Predictions of a model fitted to DFT for real and hypothetical materials (not calculations)

Compound, Symmetry, Method, Remark, Result
"cubic Al(110)/cubic SrO(100) stack, coincidence cell 2", -, ML-r²SCAN+rVV10 with HSE06 band edges, this method failed a lab check, φ_Bn 0.87 eV
monoclinic PtSb2 (platinum diantimonide), #15, ML-r²SCAN+rVV10, -, predicted electronic band gap 0.00 eV